Learned estimates of DFT results for known or invented materials (not first-principles results).

Compound & Space group & Case & Method & Remark & Result \\
\hline
Fm-3m PbF2(111) on R-3 ZnGeO3(0001) & - & - & ML-r2SCAN+rVV10 with HSE06 band edges & - & band offset VBM(PbF$_{2}$) − VBM(ZnGeO$_{3}$) -0.09 eV \\
Mg2Pd5Cu & Pbam & (010) surface & ML-r2SCAN meta-GGA & - & surface energy γ 1.58 J m-2 \\
F-43m GaP(110) on Pnnm FeSe2(010) & - & - & ML-r2SCAN+rVV10 with HSE06 band edges & - & band offset VBM(GaP) − VBM(FeSe$_{2}$) -0.18 eV \\
LaB6 on O-terminated diamond(001) & - & - & ML-r2SCAN with HSE06 band edges & this method failed a lab check & electron injection barrier 3.27 eV \\
Y2Te2S & Ibam & - & ML-r2SCAN+rVV10 & without LO-TO splitting & maximum zone-center phonon frequency (no LO-TO splitting) 332 cm-1 \\
Ba$_{0.5}$Ca$_{0.5}$TiO$_{3}$/BaSn$_{0.25}$Ti$_{0.75}$O$_{3}$ interface (substrate: CaZrO$_{3}$(001)) & - & - & an ML model of a dielectric-dependent hybrid with spin–orbit coupling & this method failed a lab check & band offset VBM(Ba$_{0.5}$Ca$_{0.5}$TiO$_{3}$) − VBM(BaSn$_{0.25}$Ti$_{0.75}$O$_{3}$) 0.27 eV \\
monolayer SnS contacted by TaN(100) & - & - & ML-r2SCAN+rVV10 with HSE06 band edges & this method failed a lab check & electron injection barrier 0.72 eV \\
CsSm(CO3)2 & C2/c & N on O's site & ML-HSE06 hybrid DFT & further charges may be stable; 4f levels left out & E(1-/0) - E$_{VBM}$ 2.72 eV \\